Surrogate-model predictions

## monoclinic hafnium oxide, N_O–Te_O complex
ML-predicted HSE06 hybrid DFT results
pairing energy (neutral pair from neutral constituents, > 0 is attractive): 1.14 eV

## 4H-SiC (space group P63mc), Au on Si's site next to Cl on Si's site
ML-estimated HSE06 hybrid DFT results
remark: shallow levels aren't counted
E(1+/0) - E_VBM: 1.39 eV

## diamond-cubic silicon, diffusion of interstitial Zr, charge state +2
ML-estimated r2SCAN meta-GGA results
migration barrier: 1.83 eV

## monoclinic zirconia, Al_Zr–O_i complex
ML-estimated HSE06 hybrid DFT results
remark: shallow levels aren't counted
E(1−/3−) - E_VBM: 2.73 eV

## wurtzite aluminum nitride, Nb_Al–N_i complex
ML-predicted HSE06 hybrid DFT results
pairing energy (Nb_Al^{2+} + N_i^{1-} ⇌ (Nb_Al–N_i)^{1+}, > 0 is attractive): 2.61 eV

## HfZrO4 (space group Pc), As on Hf's site next to interstitial Hf, an ordered alloy
ML-HSE06 hybrid DFT results
pairing energy (neutral pair from neutral constituents, > 0 is attractive): 3.92 eV

## c-indium oxide, Mg_In–Sc_In complex
estimated HSE06 hybrid DFT results
pairing energy (Fermi energy at mid-gap, > 0 is attractive): 0.01 eV

## alpha-quartz silica (space group P3_221), Ga_Si–H_i complex
surrogate HSE06 hybrid DFT results
remark: shallow levels aren't counted
E(0/2−) - E_VBM: 6.44 eV

## BN (space group F-43m), Cl on N's site next to Cl on N's site
surrogate HSE06 hybrid DFT results
remark: shallow levels aren't counted
E_CBM - E(2+/1+): 1.01 eV

## sapphire (alumina), S_O–Zr_Al complex
estimated HSE06 hybrid DFT results
pairing energy (S_O^{0} + Zr_Al^{1-} + e⁻ ⇌ (S_O–Zr_Al)^{2-}, > 0 is attractive): 0.72 eV

## wurtzite GaN (space group P63mc), Al on Ga's site next to interstitial O
estimated HSE06 hybrid DFT results
remark: shallow levels aren't counted
E_CBM - E(1+/0): 2.85 eV

## zincite (zinc oxide), In_Zn–Ti_Zn complex
ML-estimated HSE06 hybrid DFT results
remark: shallow levels aren't counted
E(3+/2+) - E_VBM: 1.86 eV